Predictions of a model fitted to DFT for known or invented materials

We ran ML-r²SCAN+rVV10 with HSE06 band edges on hexagonal molybdenum disulfide (0001) on top of Ba2ZrS4(001) and found that its valence band offset ΔEv (positive if lower in the substrate) is -0.31 eV. We ran ML-r²SCAN+rVV10 with HSE06 band edges on I4/mmm Ca4Sb2O(001) on I-4 Cu2ZnSnSe4(100) and found that its valence band offset ΔEv (positive if lower in the substrate) is 0.57 eV. When strontium pyrotantalate (010) on top of strontium fluoride (111), coincidence cell 2 is calculated with ML-r²SCAN+rVV10 with HSE06 band edges, the valence band offset ΔEv (positive if lower in the substrate) is 2.01 eV. When I-4 Hg2GeSe4(001) on Fd-3m Si(100) is calculated with ML-r²SCAN+rVV10 with HSE06 band edges, the valence band offset ΔEv (positive if lower in the substrate) is -0.43 eV. We ran ML-r²SCAN+rVV10 with HSE06 band edges on cubic germanium telluride (100) on top of potassium peroxide (111) and found that its valence band offset ΔEv (positive if lower in the substrate) is 0.60 eV. We ran ML-r²SCAN+rVV10 with HSE06 band edges on magnesium orthogermanate (111) on top of strontium metatantalate (101) and found that its valence band offset ΔEv (positive if lower in the substrate) is -0.08 eV. We ran ML-r²SCAN+rVV10 with HSE06 band edges on bismuth selenide (0001) on top of potassium bromide (100) and found that its valence band offset ΔEv (positive if lower in the substrate) is 0.90 eV. When Pmn21 Ag3PS4(010) on R-3m B(10-11) is calculated with ML-r²SCAN+rVV10 with HSE06 band edges, the valence band offset ΔEv (positive if lower in the substrate) is -0.77 eV. When silicon(111) on top of hexagonal zinc sulfide (0001)A [4H polytype] is calculated with ML-r²SCAN+rVV10 with HSE06 band edges, the valence band offset ΔEv (positive if lower in the substrate) is 1.40 eV. We ran ML-r²SCAN+rVV10 with HSE06 band edges on sodium chloride (100) on top of magnesium oxide (100) and found that its valence band offset ΔEv (positive if lower in the substrate) is -1.29 eV. We ran ML-r²SCAN+rVV10 with HSE06 band edges on bismuth telluride (0001) on top of potassium bromide (110) and found that its valence band offset ΔEv (positive if lower in the substrate) is 1.48 eV. We ran ML-r²SCAN+rVV10 with HSE06 band edges on C2/c ZnSiO3(100) on Pa-3 RuTe2(100) and found that its valence band offset ΔEv (positive if lower in the substrate) is -1.82 eV. When cubic cadmium sulfide (110) on top of magnesium titanate (0001) is calculated with ML-r²SCAN+rVV10 with HSE06 band edges, the valence band offset ΔEv (positive if lower in the substrate) is 1.48 eV. We ran ML-r²SCAN+rVV10 with HSE06 band edges on copper niobium selenide (110) on top of germanium monosulfide (001) and found that its valence band offset ΔEv (positive if lower in the substrate) is -0.12 eV. We ran ML-r²SCAN+rVV10 with HSE06 band edges on P-4m2 InGaSb2(001) [zincblende (100)] on C2/m Ga2O3(100) and found that its valence band offset ΔEv (positive if lower in the substrate) is 3.99 eV. When Fm-3m CaSe(100) on Ibam GeS2(010) is calculated with ML-r²SCAN+rVV10 with HSE06 band edges, the valence band offset ΔEv (positive if lower in the substrate) is 2.04 eV. When R-3m B6As(10-11) on C2/m As2Te3(001) is calculated with ML-r²SCAN+rVV10 with HSE06 band edges, the valence band offset ΔEv (positive if lower in the substrate) is -1.42 eV. We ran ML-r²SCAN+rVV10 with HSE06 band edges on barium peroxide (001) on top of cubic cadmium sulfide (100) and found that its valence band offset ΔEv (positive if lower in the substrate) is -0.17 eV. We ran ML-r²SCAN+rVV10 with HSE06 band edges on potassium iodide (110) on top of cadmium tin phosphide (101) and found that its valence band offset ΔEv (positive if lower in the substrate) is -1.60 eV. We ran ML-r²SCAN+rVV10 with HSE06 band edges on P42/mnm SnO2(110) on Ia-3 Dy2O3(110) (remark: 4f levels left out) and found that its valence band offset ΔEv (positive if lower in the substrate) is -0.86 eV. We ran ML-r²SCAN+rVV10 with HSE06 band edges on hexagonal molybdenum disulfide (0001) on top of potassium hexachloroplatinate (111) and found that its valence band offset ΔEv (positive if lower in the substrate) is 1.87 eV. We ran ML-r²SCAN+rVV10 with HSE06 band edges on barium selenide (100) on top of magnesium niobate (010) and found that its valence band offset ΔEv (positive if lower in the substrate) is 2.76 eV. When Pa-3 RuS2(100) on Pm-3m SrTiO3(110) is calculated with ML-r²SCAN+rVV10 with HSE06 band edges, the valence band offset ΔEv (positive if lower in the substrate) is 1.53 eV. We ran ML-r²SCAN+rVV10 with HSE06 band edges on sodium antimonide (10-10) on top of niobium dioxide (100) and found that its valence band offset ΔEv (positive if lower in the substrate) is 0.62 eV.